Throughout this document, values are a machine-learned model's estimates of what the named functional would produce, not calculations or measurements. Some random noise has been added.

The short answer is that the surrogate r2SCAN dopant segregation energy (best interface site relative to the semiconductor interior, negative if the interface is preferred) for Sn substituting for Ge at the plane of contact between Nb3Ge and Ge(111) (remark: an idealized interface) is -0.2 eV.
The table lists the surrogate r2SCAN segregation energy (energy change on moving the dopant from inside the semiconductor to its most stable interface site) for Zr at an interstitial site at the interface between ScNiGa2 and Si(001) (remark: an idealized interface) as -2.3 eV.
Surrogate r2SCAN puts the interface segregation energy (referenced to the dopant inside the semiconductor, negative if the best interface site attracts it) for one Ti atom in an interstitial position at the interface of Si(001) with an overlayer of Os (hcp) (remark: an idealized interface) at about -2.3 eV.
In the surrogate r2SCAN description of a substitutional Sn atom located at the Ge(001)/HfSi2 boundary (remark: an idealized interface), the segregation energy is -0.25 eV.
For Al at an interstitial site at the interface of Si(110) with an overlayer of TiCu2Al (remark: an idealized interface), the segregation energy (negative when the best interface site is more stable than a site inside the semiconductor) at the surrogate r2SCAN level of theory is about -2.4 eV.
We report the surrogate r2SCAN dopant segregation energy (best interface site relative to the semiconductor interior, negative if the interface is preferred) for an interface between Y5Ge3 and Si(001) containing one B atom in place of a host Si atom (remark: an idealized interface) as -1.1 eV.
As for a substitutional P atom at the junction of Pd and Ge(001) (remark: an idealized interface), the interface segregation energy (lowest-energy interface site minus semiconductor bulk site) with surrogate r2SCAN comes out at -1.4 eV.
Next is one Fe atom in an interstitial position at the junction of a-Zr0.7La0.3O1.85 and Si(001) (remark: an idealized interface; a learned potential made the glass), where surrogate r2SCAN puts the segregation energy (minimum dopant energy over interface sites minus its energy within the semiconductor) at -0.1 eV.
Surrogate r2SCAN segregation energy per dopant atom for the Au/Si(001) heterointerface hosting Mn at an interstitial site (remark: an idealized interface): -1.1 eV.
Method: surrogate r2SCAN; property: best-site segregation energy (interface minus semiconductor interior); structure: Mo3Ge on Ge(110) with an extra Ni atom between lattice sites at the interface (remark: an idealized interface); value: -1.7 eV.
We report the surrogate r2SCAN best-site segregation energy for the As-on-Si substitution at the interface of Pt (fcc) on SiGe(001) (remark: an idealized interface) as -1.3 eV.
In this work, the interfacial segregation energy for the Ru interstitial sitting between the ErSi film and the Ge(110) surface (remark: an idealized interface) at the surrogate r2SCAN level is about -3.2 eV.
Turning to an interstitial Zr atom at the interface of CoAl (CsCl type) on Si(001) (remark: an idealized interface), the surrogate r2SCAN minimum segregation energy (interface minus semiconductor interior, at the most favourable site) amounts to -2.6 eV.
The surrogate r2SCAN dopant segregation energy for the Al_i defect at the interface of Si(110) with an overlayer of YZn3 (remark: an idealized interface) is -2.52 eV.
[surrogate r2SCAN] The segregation energy (final minus initial energy as the dopant leaves the semiconductor interior for the best interface site) for the PdIn (CsCl type)/SiGe(001) heterointerface hosting the O interstitial (remark: an idealized interface) is -0.76 eV.
Checked the surrogate r2SCAN segregation energy (best interface site versus semiconductor bulk, negative values favour pile-up) for one W atom in an interstitial position at the junction of Mo and Si(111) (remark: an idealized interface) and got -2.2 eV.
Question: For the Pd interstitial at the Hf4CuSi4 (relaxed from COD 7213544)/Si(110) interface (remark: an idealized interface), what is the segregation energy (minimum dopant energy over interface sites minus its energy within the semiconductor) in surrogate r2SCAN? Answer: -2.3 eV.
Property: best-site segregation energy; system: Ti3Rh5 on Si(111) with interstitial Mn at the interface (remark: an idealized interface); surrogate r2SCAN value: -1.5 eV.
